Machine-learning estimates, not calculations

| Compound | Functional | Remark | Work of separation [J/m²] |
|---|---|---|---|
| cubic TbHg (111)/cubic InSb (110) junction | ML-r2SCAN+rVV10 | this method failed a lab check: work of separation | 1.91 |
| tetragonal RuO$_2$ (100)/monoclinic NdSe$_2$ (100) junction | ML-r2SCAN+rVV10 | this method failed a lab check: work of separation | 1.11 |
| CuZn (110) on top of Pd$_2$Si (11$\bar{2}$1) | ML-r2SCAN+rVV10 | this method has passed no lab check, and failed one on pairs that react | 2.69 |
| hexagonal Ti$_2$GaC (0001)/cubic SrPd$_2$ (111) junction | ML-r2SCAN+rVV10 | - | 2.57 |
| P4/mmm TiAlN2(001) [rock salt (100)] on Fm-3m GeTe(100) | ML-r2SCAN+rVV10 | this method failed a lab check: work of separation | 1.49 |
| tetragonal HfO$_2$ (001)/orthorhombic FeP$_2$ (101) junction | ML-r2SCAN+rVV10 | - | 1.21 |
| hexagonal Mo$_2$GaC (0001)/trigonal SrMg$_2$As$_2$ (0001) junction | ML-r2SCAN+rVV10 | this method failed a lab check: work of separation | 2.1 |
| orthorhombic Ag$_2$SO$_4$ (001)/cubic Cu$_2$O (111) junction | ML-r2SCAN+rVV10 | - | 1.41 |
| I4/mmm NbPd3(112) on C2/c Ta2O5(100) | ML-r2SCAN+rVV10 | this method failed a lab check: work of separation | 1.9 |
| cubic NdTe (100)/rhombohedral NdAlO$_3$ (10$\bar{1}$4) junction | ML-r2SCAN+rVV10 | this method failed a lab check: work of separation | 1.08 |
| Pm-3m MgAg(110) on I41/a BaWO4(001) | ML-r2SCAN+rVV10 | this method failed a lab check: work of separation | 0.7 |
| orthorhombic Na$_2$PtO$_2$ (001)/orthorhombic Li$_2$PdO$_2$ (001) junction | ML-r2SCAN+rVV10 | - | 1.31 |
| Cmcm Y3Ge4(001) on Fm-3m Co(111) | ML-r2SCAN+rVV10 | - | 2.84 |
| cubic DyH$_2$ (111)/trigonal HfSe$_2$ (0001) junction | ML-r2SCAN+rVV10 | this method failed a lab check: work of separation | 1.21 |
| Pnma TiB(001) on Fm-3m BaO(100) | ML-r2SCAN+rVV10 | this method failed a lab check: work of separation | 1.54 |
| orthorhombic Y$_4$C$_5$ (010)/tetragonal FePd (001) junction | ML-r2SCAN+rVV10 | - | 3.8 |
| orthorhombic Sr$_2$Ta$_2$O$_7$ (010)/orthorhombic CaZrO$_3$ (001) junction | ML-r2SCAN+rVV10 | - | 1.15 |
| hexagonal Cd (10$\bar{1}$1)/hexagonal AgAlO$_2$ (10$\bar{1}$0) junction | ML-r2SCAN+rVV10 | this method failed a lab check: work of separation | 0.89 |
| Sb (0001) on top of Ni$_2$B (101) | ML-r2SCAN+rVV10 | this method has passed no lab check, and failed one on pairs that react | 1.93 |
| Fm-3m SrS(100) on Fddd InOF(011) | ML-r2SCAN+rVV10 | - | 0.8 |
| Pt (001) on top of NbSi$_2$ (11$\bar{2}$1) | ML-r2SCAN+rVV10 | this method has passed no lab check, and failed one on pairs that react | 4.8 |
| tetragonal ZrO$_2$ (101)/tetragonal CuGaS$_2$ (101) junction | ML-r2SCAN+rVV10 | - | 0.85 |
| cubic TaC (100)/tetragonal NiSi$_3$P$_4$ (100) junction | ML-r2SCAN+rVV10 | this method failed a lab check: work of separation | 1.15 |
| P-62m TaN(10-11) on Pnma LaFeO3(100) | ML-r2SCAN+rVV10 | this method failed a lab check: work of separation | 2.45 |